Estimates, from a fitted model

# ML-estimated Debye θ [K]; ML-estimated room-temperature thermal conductivity [W m⁻¹ K⁻¹]; ML-estimated average atomic volume [Å³]; ML-estimated bulk modulus [GPa]
Cu4CdSc, 314 48.3 14.5 120
Ru5Ge, 388 15.0 13.8 270
Co2DyGeC, 379 18.1 13.6 150
Ba2ReO4 (Fd-3m), 331 2.53 15.6 120
ZnSrAsI, 205 1.14 30 35
CsNi2S2, 198 3.60 22 34
PtCd2Ca (#62), 207 44.5 22 71
LuAgAs2, 239 15.7 19.7 90